Provenance: each value below was estimated by a machine-learned model emulating the named method, and none was calculated or measured. Some random noise has been added.

Checked the estimated r2SCAN dopant segregation energy (positive if the dopant prefers the semiconductor interior to every interface site) for substitutional Te at the buried interface of TiN (rock salt)-covered Ge(110) (remark: an idealized interface) and got about -2.7 eV.
We report the estimated r2SCAN segregation energy (energy change on moving the dopant from inside the semiconductor to its most stable interface site) for the Zr2Si/Ge(111) heterointerface hosting interstitial F (remark: an idealized interface) as -3.0 eV.
Based on estimated r2SCAN, the bulk-to-interface segregation energy for interstitial Pt at the Sr/Si(110) interface (remark: an idealized interface) is estimated at -2.9 eV.
[estimated r2SCAN] The best-site segregation energy for an interface between Rh2Ge and Si(100) containing an interstitial Pt atom (remark: an idealized interface) is about -2.4 eV.
For the Li interstitial at the interface that Ge(100) forms with PtGe2 (remark: an idealized interface), the solute segregation energy (energy with the dopant at its preferred interface site less that with it in the semiconductor) expected from estimated r2SCAN is -1.0 eV.
